- MgRh3C (Pm-3m), Rh and Mg on each other's sites, charge: 0: ML-r2SCAN energy to exchange two nearby atoms 2.90 eV